Estimated by a model fitted to DFT

crystal  theory  remark  work of separation [J/m²]
hexagonal Zn(0001)/tetragonal Hf2Si(211) interface  ML-r2SCAN+rVV10  -  2.5
Tl(0001)/OsB2(210) (ruthenium diboride type) stack  ML-r2SCAN+rVV10  this method has passed no lab check, and failed one on pairs that react  1.56